Predictions of a model fitted to DFT for known or invented materials (not first-principles results):

Calculations on Fm-3m ScAs(100) on I4/mmm CaO2(001) with ML-r2SCAN+rVV10 with HSE06 band edges (remark: this method failed a lab check) yield an n-type SBH of 2.93 eV.